Estimated by a model fitted to DFT

Formula  Functional  Work of separation [J/m²]
Bi3Se4(0001) deposited on PdCoO2(0001)  estimated r²SCAN+rVV10  2.62
Er(0001) deposited on CoSi(111)  estimated r²SCAN+rVV10  4.29